ML-r²SCAN predicts that tetragonal Ta₅Nb₄Mo (#123) has an estimated bandgap energy of 0.00 eV.